# Properties predicted by machine learning (not first-principles results)

Q: What does ML-HSE06 give for C21H16O (001) (P-1) (from the bulk band edges)?
A: The valence band maximum below the vacuum level is 5.4 eV.

Task: estimate the ML-r²SCAN result for a dilute Ni solute in Au.
Answer: ΔH_sol (elemental solute reference) 0.5 eV

Q: What does ML-r2SCAN+U give for Ba2MoF7 (P1)?
A: The estimated VBM–CBM gap is 4.0 eV.

Task: estimate the ML-r²SCAN result for La3Se4 on O-terminated diamond(111).
Answer: interface energy -4.6 J/m²

Task: estimate the ML-HSE06 + spin-orbit coupling result for AlAs0.5625Sb0.4375/Al0.6875Ga0.3125As0.625Sb0.375 on InP(001) (remark: this method failed a lab check).
Answer: VBM of the first layer relative to the second layer -0.1 eV

Task: estimate the ML-r2SCAN+rVV10 result for cubic Li2S(111)/cubic ZnS(110) (remark: this method failed a lab check).
Answer: W_sep 0.4 J/m²

Q: What does ML-r²SCAN give for In3P11 (R32) (at 300 K)?
A: The lattice thermal conductivity without isotope scattering is 1.4 W/(m·K).

Task: estimate the ML-r²SCAN result for La2Ir3SiSn4 (P-4m2).
Answer: estimated VBM–CBM gap 0.0 eV

Q: What does ML-r²SCAN give for K2BeZrSe4 (Cm)?
A: The high-frequency dielectric constant ε_∞ (r2SCAN) is 6.0.

Task: estimate the ML model of the study of a defect (r2SCAN+rVV10, against HSE06's band edges) result for the Se_{As} defect in As4S4 (P21/c) (remark: further charges may be stable).
Answer: energy of formation of the defect with the Fermi energy at the gap centre, in the growth limit that favours it 1.2 eV

Q: What does ML-r²SCAN give for RbCaHf6ZrN9 (100) (P21/m)?
A: The γ_surf is 0.3 J/m².

Q: What does ML-r²SCAN give for USnP2O9 (P4/mmm)?
A: The shear modulus G is 44 GPa.